Estimates, from a fitted model

# ML-estimated fundamental gap [eV]; ML-estimated relative permittivity; ML-estimated thermal conductivity [W/(m K)]; ML-estimated average atomic volume [Å³/atom]; ML-estimated bulk modulus [gigapascals]
cubic Mn0.493Co0.15Fe2.323O4 (Fd-3m) = 1.58 17.4 6.8 10.64 175
CeSCl = 2.29 12.8 1.44 24.4 65
Na6Be7.2Zn0.8O11 = 4.74 7.5 3.03 10.90 72
Se14Tl4Zr3 = 1.10 28.5 0.74 27.2 29.7
Zn0.82S0.55Ga0.45P0.18 = 2.07 13.4 2.43 19.39 65
YH2.85O0.15 = 2.76 15.5 4.08 9.82 76
Gd2Ge3O3As4 = 1.05 19.3 3.06 19.26 63
Rb0.95K0.05Br = 6.95 4.80 1.89 40.7 14.1
Ba0.94Sr0.06Si2 = 1.26 18.1 3.22 27.4 33.0
monoclinic Mg4HgSe5 (C2/m) = 2.22 14.1 1.22 24.0 54
Rb3EuBr6 (Fm-3m) = 2.58 5.7 0.88 40.4 13.9
Be2SeMoO7 = 4.21 7.1 2.89 12.61 35.1
NbN0.25Br0.75O0.89 = 1.10 12.7 3.54 17.79 56
Ta3Ga15S15I7Br3 = 1.94 9.8 1.27 27.2 21.2
Sc4N2Se2.5O0.5 = 1.74 18.9 4.44 17.78 91
IrCdO0.6S2.4 = 1.05 15.3 3.18 18.19 91
CsTb9Zn4S18 = 2.57 13.4 1.46 23.8 61
KWCl7 = 2.49 6.8 1.04 27.1 13.3
Sb3ClO4 = 3.12 14.7 1.60 18.41 29.6
CdAg2SnTe4 = 0.70 12.0 1.03 32.6 38.5
Sc0.99Ga0.01TlTe2 = 0.62 27.6 0.95 30.7 34.6
tetragonal Zn0.45Mn0.55Ga2Se4 (I-42m) = 2.41 10.2 2.10 24.4 47.8
NaLi2PO3.95Ag0.05 = 5.84 6.7 2.22 10.66 62
LiFeSb3Se6 = 0.57 50.1 0.80 24.5 38.1